# Machine-learning estimates

V2Ga4Ni2TePt [Immm] | ML-DFT (r2SCAN) | ratio of bulk modulus to shear modulus: 1.8